These calculated values have been blurred a little, so none is exact.

We consider carbon in ruthenium at 400 K, for which the approximate r2SCAN meta-GGA lowest site segregation energy ΔE_seg is about -2.02 eV.
In approximate r2SCAN meta-GGA, the lowest site segregation energy ΔE_seg associated with gold in titanium at 850 K is about -0.10 eV.
Next is boron in gold at 500 K, where approximate r2SCAN meta-GGA puts the lowest site segregation energy ΔE_seg at -0.59 eV.
Turning to mercury in molybdenum at 650 K, the approximate r2SCAN meta-GGA lowest site segregation energy ΔE_seg amounts to about -1.3 eV.
For reference, the approximate r2SCAN meta-GGA lowest site segregation energy ΔE_seg for tin in iridium at 800 K is -1.07 eV.
For palladium in molybdenum at 900 K, the lowest site segregation energy ΔE_seg expected from approximate r2SCAN meta-GGA is -1.73 eV.
In the approximate r2SCAN meta-GGA description of Sn in hcp Co at 700 K, the lowest site segregation energy ΔE_seg is -0.6 eV.
For reference, the approximate r2SCAN meta-GGA lowest site segregation energy ΔE_seg for boron in gold at 500 K is -0.32 eV.
Turning to osmium in tantalum at 700 K, the approximate r2SCAN meta-GGA lowest site segregation energy ΔE_seg amounts to about 0.03 eV.
The short answer is that the approximate r2SCAN meta-GGA lowest site segregation energy ΔE_seg for Co in Ru at 700 K is -1.04 eV.
The lowest site segregation energy ΔE_seg for titanium in gold at 750 K, according to approximate r2SCAN meta-GGA, is 0.10 eV.
With the approximate r2SCAN meta-GGA functional, the lowest site segregation energy ΔE_seg for titanium in copper at 900 K works out to about -0.24 eV.
The lowest site segregation energy ΔE_seg that approximate r2SCAN meta-GGA assigns to ruthenium in palladium at 800 K is -0.47 eV.
In approximate r2SCAN meta-GGA, the lowest site segregation energy ΔE_seg associated with vanadium in aluminum at 850 K is -0.41 eV.
The approximate r2SCAN meta-GGA number for the lowest site segregation energy ΔE_seg of antimony in cobalt at 650 K is -1.16 eV.
For the lowest site segregation energy ΔE_seg for niobium in aluminum at 500 K, the approximate r2SCAN meta-GGA value is -0.57 eV.
The short answer is that the approximate r2SCAN meta-GGA lowest site segregation energy ΔE_seg for Hg in Pd at 450 K is 0.0 eV.
